compound	symmetry	functional	total magnetic moment per atom [μ_B/atom]
Mn8Pt7B	I4/mmm	ML-r²SCAN	0.00